1. PdK2Si5Se12 (P4/n), (100) surface plane: ML-DFT (r2SCAN) ionization potential 5.06 eV
2. 3C-SiC–Ho0.6Al0.4O1.5 interface: ML-r2SCAN with hybrid band edges (remark: a learned potential made the glass; this method failed a lab check; 4f levels left out) electron barrier 2.94 eV
3. Pd4YLaSi2 (P-6m2): ML-DFT (r2SCAN) shear modulus 40.9 GPa
4. Zr3Zn2O8 (P1): ML-DFT (r2SCAN) hole mass 3.3 m_e
5. ordered Mg0.125Zn0.75Hg0.125Se (Fddd), Dy atom occupying a Zn lattice site, defect formation energy minimized over growth conditions: ML-r2SCAN with HSE06 band edges (remark: further charges may be stable) formation energy with Fermi level in mid gap 1.13 eV
6. Cu3Au(111)/MgF2(110) interface: ML-r2SCAN+rVV10 (remark: this method failed a lab check) work of separation 0.54 J/m²
7. amorphous Si35Ag24Te41: ML-r2SCAN with HSE06's shift (remark: a learned potential made the glass; this method failed a lab check) predicted Tauc gap 0.60 eV
8. ZnAuAgNb (P4mm): ML-DFT (r2SCAN) shear modulus 40.1 GPa
9. Mg2Ca2As2O (C2/m), (20-1) surface plane: ML-DFT (r2SCAN) surface energy 0.66 J/m²
10. amorphous Si67La33 oxynitride with 32% N: an ML model of a learned potential density 4.12 g/cm³
11. amorphous Ti65Ta35: ML-DFT (r2SCAN) (remark: a learned potential made the glass) density 8.86 g/cm³
12. GaLaN2 (I-42d): ML-DFT (r2SCAN) electronic permittivity 7.36
13. BeZr2Ge2SiSe (P4/nmm), (001) surface plane: ML-DFT (r2SCAN) surface energy 0.20 J/m²
14. Cu(111)/KBr(110) interface: ML-r2SCAN+rVV10 with HSE06 band edges electron barrier 2.30 eV
15. GaSr6N (C2/m): ML-r2SCAN, quasi-harmonic to first order mean linear thermal expansion at 300 K by r2SCAN 16.7 10⁻⁶/K
16. Ge–Zr0.6Nd0.4O1.8 interface: ML-r2SCAN with hybrid band edges (remark: a learned potential made the glass; this method failed a lab check; 4f levels left out) electron barrier 2.48 eV